Read every value below as a machine-learned estimate of what the stated method would give, not as a calculation or measurement. Some random noise has been added.

Within the estimated r2SCAN approximation, the segregation energy per dopant atom for the N_i defect at an interface site in the YGe/Si(001) stack (remark: an idealized interface) takes the value -3.09 eV.
Our estimated r2SCAN estimate of the dopant segregation energy for the Hf interstitial at the interface that Si(001) forms with NiZn (relaxed from COD 1538139) (remark: an idealized interface) is -2.6 eV.
The estimated r2SCAN prediction for the solute segregation energy (energy with the dopant at its preferred interface site less that with it in the semiconductor) of interstitial F in the interfacial region of Cu (fcc)/Si(111) (remark: an idealized interface) is -0.26 eV.
In the estimated r2SCAN description of Ru at an interstitial site where PdSn4 (relaxed from COD 1536196) meets Si(110) (remark: an idealized interface), the dopant segregation energy (positive if the dopant prefers the semiconductor interior to every interface site) is -1.4 eV.
For reference, the estimated r2SCAN segregation energy for Er5Si3 on Ge(001) with an extra Li atom between lattice sites at the interface (remark: an idealized interface) is about -1.2 eV.
Checked the estimated r2SCAN dopant segregation energy for the Hf_i defect at the buried interface of MgIn (relaxed from COD 1538230)-covered Si(001) (remark: an idealized interface) and got -1.5 eV.
